# Output of a DFT surrogate for known or invented materials (not simulated directly)

Q: What does ML-r2SCAN+rVV10 with HSE06 band edges give for substitutional Li on the Cu site (Li_Cu) in BaCuScTe3 in P2_1/m, no. 11 (remark: further charges may be stable)?
A: The (0/-1) thermodynamic transition level above the valence band edge is 0.62 eV.